Approximate values: calculated results with some random noise added.

The approximate HSE06 (VASP, unrelaxed) number for the segregation energy from the bulk of P for Si in plane 1 (site 3, with 3 Ni, 2 Ge and 1 Si as neighbours) at a contact of amorphous Ni0.50(Si,Ge)0.50 on Si0.5Ge0.5, sample 3 is about -1.0 eV.
In the approximate r2SCAN (VASP, relaxed) description of a-Ti0.33Si0.67/Si interface model 3 with P_Si in plane 4 (site 1, 4 Si in the first shell), the segregation energy from the bulk is -0.46 eV.
If you need the segregation energy from the bulk for As for Si in plane 5 (site 4, with 4 Si as neighbours) at a contact of amorphous Ti0.50Si0.50 on Si, sample 14, approximate r2SCAN (Ansatz, on VASP's structure) gives about -0.06 eV.
Approximate HSE06 (Ansatz, unrelaxed, k points: 2) puts the segregation energy from the bulk for Ga for Si in the film (site 1, with 2 Ti and 4 Si as neighbours) at a contact of amorphous Ti0.50Si0.50 on Si, sample 6 at about -1.01 eV.
Using approximate HSE06 (VASP, unrelaxed, k points: 2), we find that the segregation energy from the bulk for substitutional B on Si site 1 (1 Ge and 3 Si neighbors) in layer 2 of the a-Ti0.50(Si,Ge)0.50/Si0.5Ge0.5 interface (sample 13) is -0.46 eV.
The approximate HSE06 + SOC number for the segregation energy from the bulk of sample 2 of silicon contacted by amorphous Ti0.33Si0.67 with the Si atom at site 4 of plane 2 (adjacent to 1 Ti and 4 Si) replaced by As is about -0.82 eV.
The segregation energy from the bulk for the Si-site selenium dopant surrounded by 7 Ti and 1 Ge within amorphous Ti0.50(Si,Ge)0.50 in contact with Si0.5Ge0.5 (site 5, sample 21), according to approximate r2SCAN (VASP, relaxed), is -2.74 eV.
With the approximate HSE06 + SOC functional, the segregation energy from the bulk for Ga for Ge in plane 5 (site 3, with 1 Ge and 3 Si as neighbours) at a contact of amorphous Ti0.33(Si,Ge)0.67 on Si0.5Ge0.5, sample 4 works out to about -0.6 eV.
The approximate HSE06 + SOC result for the segregation energy from the bulk of substitutional P on Si site 3 (2 Ti, 2 Ge and 2 Si neighbors) in plane 1 of the amorphous Ti0.33(Si,Ge)0.67/Si0.5Ge0.5 interface (sample 4) is about -0.82 eV.
Within the approximate HSE06 (VASP, unrelaxed) approximation, the segregation energy from the bulk for substitutional As on Si site 1 (2 Ge and 2 Si neighbors) in layer 1 of the a-Ti0.33(Si,Ge)0.67/Si0.5Ge0.5 interface (sample 2) takes the value -0.98 eV.
Approximate r2SCAN (VASP, relaxed, k points: 4) puts the segregation energy from the bulk for As substituting for Si on the film side of the interface between Si and amorphous Ti0.50Si0.50 (sample 6, site 10, coordinated by 4 Ti and 4 Si) at about -0.4 eV.
With approximate HSE06 + SOC, the segregation energy from the bulk for a-Co0.50Si0.50/Si interface model 4 with Sn_Si in plane 2 (site 1, 4 Si in the first shell) is 0.15 eV.
